Compound & Theory & Remark & Predicted Tauc gap [eV] \\
\hline
amorphous B₀.₄₃La₀.₃Si₀.₁₇Hf₀.₁OxNy (N/(N+O) = 0.5) & ML-r2SCAN with HSE06's shift & a learned potential made the glass; this method failed a lab check & 4.0 \\
amorphous Al71Si29 oxide & ML-r2SCAN with HSE06's shift & a learned potential made the glass; this method failed a lab check & 5.9 \\
amorphous Se₃₅Sb₂₇S₂₇Ge₁₁ & ML-r2SCAN with HSE06's shift & a learned potential made the glass; this method failed a lab check & 1.7 \\
amorphous Ti₀.₈₄Si₀.₁₆O₂ & ML-r2SCAN with HSE06's shift & a learned potential made the glass; this method failed a lab check & 4.1 \\
amorphous Al₀.₉₄B₀.₀₆OxNy (N/(N+O) = 0.35) & ML-r2SCAN with HSE06's shift & a learned potential made the glass; this method failed a lab check & 4.6 \\
amorphous As41Fe10Te49 & ML-r2SCAN with HSE06's shift & a learned potential made the glass; this method failed a lab check & 0.8 \\
amorphous Ag₅₉Te₂₇Se₁₄ & ML-r2SCAN with HSE06's shift & a learned potential made the glass; this method failed a lab check & 1.0 \\
amorphous Ta₂O₅/SiO₂/Al₂O₃-doped HfO₂ (9.2 mol% Ta₂O₅, 8.1 mol% SiO₂ and 6.4 mol% Al₂O₃) & ML-r2SCAN with HSE06's shift & a learned potential made the glass; this method failed a lab check & 5.1 \\
amorphous In₀.₇Sr₀.₁₇Ba₀.₁₃OxNy (N/(N+O) = 0.33) & ML-r2SCAN with HSE06's shift & a learned potential made the glass; this method failed a lab check & 2.0 \\
amorphous Lu₂O₃-SiO₂-Al₂O₃-TiO₂ (18.8 mol% SiO₂, 10.3 mol% TiO₂ and 5.1 mol% Al₂O₃, balance Lu₂O₃) & ML-r2SCAN with HSE06's shift & a learned potential made the glass; this method failed a lab check & 4.5 \\
amorphous La₂O₃-SiO₂-Nb₂O₅ (33.3 mol% SiO₂ and 11.7 mol% Nb₂O₅, balance La₂O₃) & ML-r2SCAN with HSE06's shift & a learned potential made the glass; this method failed a lab check & 4.9 \\
amorphous Si₀.₆₈Ta₀.₁₅Al₀.₀₉B₀.₀₈OxNy (N/(N+O) = 0.46) & ML-r2SCAN with HSE06's shift & a learned potential made the glass; this method failed a lab check & 3.8 \\